ML-r²SCAN gives Au4IrSn [P4/mmm] a longitudinal wave velocity of 3.25 km s⁻¹.
ML-r²SCAN predicts that Ca2NiGa10 [I4/mmm] has a longitudinal wave velocity of 4.44 km s⁻¹.
ML-r²SCAN gives LuCoSn [P-62m] a longitudinal wave velocity of 4.12 km s⁻¹.
ML-r²SCAN gives HfTi4Mn3Ga2Ag2 [C2] a longitudinal wave velocity of 4.76 km s⁻¹.
ML-r2SCAN+rVV10 gives Y5Ge4Se14 [P-1] a longitudinal wave velocity of 3.18 km s⁻¹.
ML-r²SCAN gives La10Al9Pt15Rh3 [C2/m] a longitudinal wave velocity of 3.93 km s⁻¹.
ML-r2SCAN+rVV10 predicts that PdGe4 [Pmna] has a longitudinal wave velocity of 4.57 km s⁻¹.
ML-r²SCAN predicts that Co2Pt4Ga2C [P4/mmm] has a longitudinal wave velocity of 4.64 km s⁻¹.
ML-r²SCAN gives Zn4Rh2O7 [P63/mmc] a longitudinal wave velocity of 6.13 km s⁻¹.
ML-r²SCAN predicts that La4ScCu3 [Pmmm] has a longitudinal wave velocity of 3.38 km s⁻¹.
ML-r²SCAN predicts that Y3LaRh4 [P4/mmm] has a longitudinal wave velocity of 4.21 km s⁻¹.
ML-r²SCAN gives Dy3Y2S7 [Cmc2_1] a longitudinal wave velocity of 5.09 km s⁻¹.
ML-r²SCAN predicts that Sc4Ta2Nb2Ga7C9 [P-1] has a longitudinal wave velocity of 6.41 km s⁻¹.
ML-r²SCAN predicts that WCo5Ru2 [I4/mmm] has a longitudinal wave velocity of 5.75 km s⁻¹.
ML-r²SCAN gives quasi-skutterudite Ca3Co4Sn13 a longitudinal wave velocity of 3.95 km s⁻¹.
ML-r²SCAN gives La2NiPt3Ir4 [P-4m2] a longitudinal wave velocity of 4.30 km s⁻¹.
ML-r2SCAN+rVV10 gives FeCrS4 [C2/m] a longitudinal wave velocity of 4.85 km s⁻¹.
ML-r²SCAN gives SrInAl6 [Pmm2] a longitudinal wave velocity of 5.02 km s⁻¹.
ML-r²SCAN gives Ca2PtIr3 [R-3m] a longitudinal wave velocity of 4.55 km s⁻¹.
ML-r²SCAN gives Tc5NiIr4 [Cmm2] a longitudinal wave velocity of 6.10 km s⁻¹.
ML-r²SCAN predicts that ordered Sr0.5Ca0.5PdIn2 [Amm2] has a longitudinal wave velocity of 3.66 km s⁻¹.
ML-r²SCAN predicts that Sc2Al3 [Cmce] has a longitudinal wave velocity of 7.22 km s⁻¹.
ML-r²SCAN predicts that Sc3IrSr3Ge2 [Cmmm] has a longitudinal wave velocity of 4.14 km s⁻¹.
ML-r2SCAN+U predicts that BaMnWO6 [P312] has a longitudinal wave velocity of 5.22 km s⁻¹.
ML-r²SCAN gives BaRhZn2 [R3m] a longitudinal wave velocity of 3.47 km s⁻¹.
ML-r2SCAN+rVV10 predicts that Sr4As2Se [Fd-3m] has a longitudinal wave velocity of 3.45 km s⁻¹.
ML-r²SCAN gives Pt2TiGa [P6_3/mmc] a longitudinal wave velocity of 4.60 km s⁻¹.
ML-r²SCAN predicts that Ba2ZnGa [P2_1/m] has a longitudinal wave velocity of 2.67 km s⁻¹.
ML-r²SCAN gives Ba2Mg12Tb7 [P-3] a longitudinal wave velocity of 3.52 km s⁻¹.
ML-r²SCAN gives Zr2InAu6 [P-3m1] a longitudinal wave velocity of 3.48 km s⁻¹.
ML-r²SCAN predicts that ordered Ba0.2Sr0.3Ca0.5 [C2/c] has a longitudinal wave velocity of 3.01 km s⁻¹.
ML-r2SCAN+rVV10 predicts that SrHBr [I4_1] has a longitudinal wave velocity of 3.84 km s⁻¹.